Machine-learning estimates for known or invented materials.

| Crystal | Space group | Case | Theory | Remark | Result |
|---|---|---|---|---|---|
| CaRh2B2 | I4/mmm | neutral B monovacancy, B-rich | ML-DFT (r2SCAN) | - | defect formation energy 2.08 eV |
| Pd2Mo3O8 | P63mc | (11-20) facet, from the bulk band edges | ML-hybrid DFT (HSE06) | - | ionization potential 6.11 eV |
| amorphous Ni61Hf24Mg15 oxide | - | - | ML-r2SCAN+rVV10 | a learned potential made the glass | density 6.75 g/cm³ |
| Y3Hf3TiN8 | R-3m | - | ML-DFT (r2SCAN) | - | estimated band gap 0.00 eV |
| amorphous Tb0.7Ga0.3O1.5 on monolayer MoS2 | - | - | ML-r2SCAN with hybrid band edges | a learned potential made the glass; this method failed a lab check; 4f levels left out | electron barrier 2.81 eV |
| largely disordered Re3Ca on amorphous HfO2 with 4.5 O/nm² between them | - | - | ML-DFT (r2SCAN) | a learned potential made the glass; this method failed a lab check | effective work function 3.71 eV |
| NdAu2Al2 | P-3m1 | - | ML-DFT (r2SCAN) | - | shear modulus 42.6 GPa |
| bilayer NbFeTe3 | - | - | ML-r2SCAN+rVV10 | this method failed a lab check | work of separation 0.336 J/m² |